Predictions of a model fitted to DFT for known or invented materials:

KSb₂ (space group C2/m) by ML-r²SCAN+rVV10 -> electron effective mass m* 0.24 m_0
CaRhF5 (space group C2/c) by ML-r²SCAN -> electron effective mass m* 1.9 m_0
(NH₄)(N₃) (space group Pmna) by ML-r²SCAN+rVV10 -> electron effective mass m* 1.5 m_0
LiAgSnH6O6 (space group Pmc21) by ML-r²SCAN -> electron effective mass m* 0.5 m_0
ZrBe₂Al₄SnN₈ (space group Cmm2) by ML-HSE06 with spin-orbit coupling where it matters, over all directions -> electron effective mass m* 0.5 m_0
Ba₂Ag₂S₃ (space group C2/m) by ML-r²SCAN+rVV10 -> electron effective mass m* 0.4 m_0
CaMnSn2O6 (space group P-1) by ML-r²SCAN+U -> electron effective mass m* 0.4 m_0
Sr₂MgMoO₆ (space group C2/m) by ML-r²SCAN -> electron effective mass m* 1.3 m_0
HfBe7Zn7Se8S8 (space group Cc) by ML-r²SCAN+rVV10 -> electron effective mass m* 0.9 m_0
K₂ZrSnTe₄ (space group Pmc2₁) by ML-r²SCAN+rVV10 -> electron effective mass m* 0.6 m_0
Ag₂BeSiSeS₃ (space group Cm) by ML-r²SCAN -> electron effective mass m* 0.27 m_0
BaSrSO₆ (space group Imm2) by ML-r²SCAN -> electron effective mass m* 0.9 m_0
Ba4NpS6 (space group R-3c) by ML-r²SCAN -> electron effective mass m* 10 m_0
Ba₂Sr₆Ti₅Re₃O₂₄ (space group C2/m) by ML-r²SCAN+U -> electron effective mass m* 0.8 m_0
C₁₂H₁₄O₄S₃ (space group P-1) by ML-r²SCAN+rVV10 -> electron effective mass m* 6 m_0
Tl3Pt2PbF15 (space group C2/c) by ML-r²SCAN -> electron effective mass m* 2.6 m_0
Cs₉Rb₃Y₄F₂₄ (space group P-1) by ML-r²SCAN -> electron effective mass m* 0.5 m_0
C₆H₆CaClP₂ (space group P2₁/c) by ML-r²SCAN+rVV10 -> electron effective mass m* 3 m_0
Sr₈Mg₃Zn₇Pt₄O₂₆ (space group Cm) by ML-r²SCAN -> electron effective mass m* 1.9 m_0
Li₆HfZr₂Te₃O₁₈ (space group R-3) by ML-r²SCAN -> electron effective mass m* 0.8 m_0
Li₃LaU₂N₆ (space group C2/m) by ML-r²SCAN -> electron effective mass m* 6 m_0
PdC₁₀N₂H₁₀Cl₄ (space group C2/m) by ML-r²SCAN+rVV10 -> electron effective mass m* 4 m_0
RaBiO₂Br (space group Cmcm) by ML-r²SCAN+rVV10 -> electron effective mass m* 0.7 m_0
Ra2ZrSO3 (space group R3) by ML-r²SCAN+rVV10 -> electron effective mass m* 0.6 m_0